β-Al0.25In0.25Ga1.5O3/β-Al0.5Ga1.5O3 on β-Al0.25In0.25Ga1.5O3(−201) by an ML model of a dielectric-dependent hybrid + SOC (remark: this method failed a lab check) -> valence band step from β-Al0.5Ga1.5O3 to β-Al0.25In0.25Ga1.5O3 0.1 eV
β-Al1.25In0.25Ga0.5O3/β-(B0.125Sc0.875)2O3 heterostructure (substrate: β-Al0.25Ga1.75O3(−201)) by an ML model of a dielectric-dependent hybrid + SOC (remark: this method failed a lab check) -> valence band step from β-B0.25Sc1.75O3 to β-Al1.25In0.25Ga0.5O3 -0.2 eV